These calculated values have been blurred a little, so none is exact.

Estimated binding energy E_b (positive if bound) for neutral pair from neutral constituents for W on In's site next to a vacancy of Zn in InGaZnO4 (P2/m, an ordered alloy) (remark: the host may rearrange around v_Zn(0)) (approximate DFT-HSE06): 4.9 eV.
Based on approximate DFT-HSE06, the binding energy E_b (positive if bound) for neutral pair from neutral constituents for Hf_Y–V_O in bixbyite Y2O3 is estimated at 0.26 eV.
Approximate DFT-HSE06 puts the binding energy E_b (positive if bound) for neutral pair from neutral constituents for Hf_Al–N_i in wurtzite AlN at 4.0 eV.
Going by approximate DFT-HSE06, the binding energy E_b (positive if bound) for neutral pair from neutral constituents for Mg on Ti's site next to interstitial H in tetragonal SrTiO3 (I4/mcm) (remark: sensitive to the host's soft mode; the perfect host can distort, which the reference lacks; the host may rearrange around Mg_Ti(0)) should be 2.54 eV.
For a system consisting of Zn on Si's site next to interstitial C in diamond cubic Si (Fd-3m) (remark: Zn_Si–C_i(0) can rearrange into a lower defect; Zn_Si–C_i(0) has rearranged away from the named sites; the host may rearrange around Zn_Si–C_i(0); Zn_Si–C_i can rearrange into a lower defect), the approximate DFT-HSE06 binding energy E_b (positive if bound) for neutral pair from neutral constituents is 1.51 eV.
For a system consisting of N_O–H_i in monoclinic ZrO2, the approximate DFT-HSE06 binding energy E_b (positive if bound) for neutral pair from neutral constituents is about 4.47 eV.
Our approximate DFT-HSE06 estimate of the binding energy E_b (positive if bound) for neutral pair from neutral constituents for F_S–Re_Mo in molybdenite (MoS2) (#194) (remark: the donor level of Re_Mo is probably too deep) is about 0.92 eV.
The binding energy E_b (positive if bound) for neutral pair from neutral constituents for Al_Ti–N_O in anatase TiO2 (remark: the host may rearrange around Al_Ti–N_O(0)), according to approximate DFT-HSE06, is 1.26 eV.
With the approximate DFT-HSE06 functional, the binding energy E_b (positive if bound) for neutral pair from neutral constituents for C_B–V_N in c-BN (remark: C_B–v_N can rearrange into a lower defect; v_N can rearrange into a lower defect) works out to about 3.84 eV.
The approximate DFT-HSE06 binding energy E_b (positive if bound) for neutral pair from neutral constituents for N_O–Cu_i in monoclinic HfO2 is 4.63 eV.
The value we adopt for the approximate DFT-HSE06 binding energy E_b (positive if bound) for neutral pair from neutral constituents of P_C–P_C in 4H-SiC is about -0.59 eV.
